Task: estimate the ML-r2SCAN shifted to the HSE06 gap + SOC result for SrBiUO6 (strontium bismuth uranium oxide) (space group P-31c).
Answer: onset of direct absorption at 1 per μm 2.35 eV

Q: What does ML-r2SCAN+U shifted to the HSE06 gap give for IrPO4 (space group I4_1/a)?
A: The onset of direct absorption at 1 per μm is 3.72 eV.

Task: estimate the ML-r2SCAN+U shifted to the HSE06 gap result for CoCr2Ti3(PO4)6 (space group P1).
Answer: onset of direct absorption at 1 per μm 1.73 eV

Task: estimate the ML-r2SCAN+rVV10 shifted to the HSE06 gap result for PbZn5S6 (lead zinc sulfide) (space group C2/m).
Answer: onset of direct absorption at 1 per μm 2.94 eV

Task: estimate the ML-r2SCAN+U shifted to the HSE06 gap result for Zn2InTaO6 (zinc indium tantalum oxide) (space group P2_1/m).
Answer: onset of direct absorption at 1 per μm 4.33 eV

Task: estimate the ML-r2SCAN+rVV10 shifted to the HSE06 gap result for K2Se2 (space group P-62m).
Answer: onset of direct absorption at 1 per μm 3.12 eV

Q: What does ML-r2SCAN+rVV10 shifted to the HSE06 gap give for Ba2La2O5 (barium lanthanum oxide) (space group P-3m1)?
A: The onset of direct absorption at 1 per μm is 4.68 eV.

Q: What does ML-r2SCAN+rVV10 shifted to the HSE06 gap give for C15H24N2O4 (space group P1)?
A: The onset of direct absorption at 1 per μm is 5.31 eV.

Q: What does ML-r2SCAN shifted to the HSE06 gap give for Ba2GaAlS5 (barium gallium aluminum sulfide) (space group Cmc2_1)?
A: The onset of direct absorption at 1 per μm is 3.19 eV.

Q: What does ML-r2SCAN+rVV10 shifted to the HSE06 gap give for CH3F (space group Cmc2_1)?
A: The onset of direct absorption at 1 per μm is 9.43 eV.

Task: estimate the ML-r2SCAN+rVV10 shifted to the HSE06 gap result for B12H14ClN5O4 (space group P-1).
Answer: onset of direct absorption at 1 per μm 5.53 eV

Q: What does ML-r2SCAN shifted to the HSE06 gap give for SrAlGeF (space group P2_12_12_1)?
A: The onset of direct absorption at 1 per μm is 1.44 eV.

Q: What does ML-r2SCAN shifted to the HSE06 gap give for Sn3GeS4 (space group R3)?
A: The onset of direct absorption at 1 per μm is 1.94 eV.

Task: estimate the ML-r2SCAN shifted to the HSE06 gap result for K2MoTe4O12 (space group C2/c).
Answer: onset of direct absorption at 1 per μm 3.95 eV

Q: What does ML-r2SCAN shifted to the HSE06 gap give for MgSr4O5 (space group Cmcm)?
A: The onset of direct absorption at 1 per μm is 4.83 eV.

Q: What does ML-r2SCAN shifted to the HSE06 gap give for Y2PdO4 (yttrium palladium oxide) (space group Imma)?
A: The onset of direct absorption at 1 per μm is 2.86 eV.